# Approximate values from a learned model for materials that may not exist (not first-principles results)

[ML-HSE06 + spin-orbit coupling] InAs/CdS on GaSb(001) (remark: this method failed a lab check): electron barrier from the first layer into the second = 0.4 eV
[ML-HSE06] (1 1 0)-oriented Cu2Ge3O8 surface [P4_332, no. 212], from the bulk band edges: ionization potential = 8.5 eV
[ML-r2SCAN] Na2Yb2Al8Zn9Hg6 [Pm, no. 6]: predicted band gap = 0.0 eV
[ML-r2SCAN+rVV10] amorphous B71Ni24Mg5 oxide (remark: a learned potential made the glass): density = 2.6 g/cm³
[ML-r2SCAN] Mn4IrPtRh2 [P4/mmm, no. 123]: plasma frequency = 3.9 eV
[an ML model of the study of a defect (r2SCAN+rVV10, against HSE06's band edges)] indium monophosphide [P6_3mc, no. 186], hydrogen interstitial (remark: further charges may be stable): defect's formation energy in mid-gap, under the growth that favours it = 1.7 eV
[an ML model of a dielectric-dependent hybrid + spin-orbit coupling] β-Ga2O3/β-(AlxGa1−x)2O3 (x = 0.75) on a (−201) β-Ga2O3 substrate (remark: this method failed a lab check): electron barrier from the first layer into the second = 1.2 eV
[ML-r2SCAN] Zn3Si33C37 [Ama2]: hole mass = 0.9 m_e